Estimates, from a fitted model

Columns: ML-estimated band gap E_g [electronvolts]; ML-estimated incompressibility [GPa]; ML-estimated Debye temperature [K]; ML-estimated volume per atom [Å³ per atom]; ML-estimated enthalpy of formation from the elements [eV per atom]
PrCs0.96Na0.04S2O8, 7.14 44.7 307 15.0 -2.4
CsInSe₃Sr, 2.71 21.6 158 34 -1.5
Tl10As10Pt3S36, 1.65 23.0 174 25 -0.24
Fe0.153Cd0.017ZrSe2, 0.52 47.8 229 24 -1.4
AgGa₀.₉₅In₀.₀₅Te₂, 1.27 40.7 180 30 -0.32
Hg₃K₂S₄, 2.53 26.3 155 26 -0.68
Br₄H₄O₄Pb₃V₄, 1.63 39.3 190 17.0 -1.2
CuInS₁.₄Se₀.₆ (I4̄2d), 1.30 63 254 22 -0.59
CaNb₂O₁₁V₂, 2.23 79 440 14.2 -2.8
InGa0.1Gd0.9CuSe3, 1.50 52 209 24 -1.0
As₂Li₂Se₆Sn, 1.32 26.6 195 24 -0.54
GeK₂O₁₄Sc₂Zn₈, 3.55 113 427 13.0 -2.2
Cd₀.₉₆Zn₀.₀₄S, 2.46 61 219 25 -0.79
Ge₃Rb₂Se₈Zn, 2.27 20.1 173 29 -0.72
Cu₂GeSe₁.₁S₁.₉, 1.41 73 289 19.7 -0.35
Hg₃Na₂Pb₂S₈, 1.89 30.3 162 25 -0.48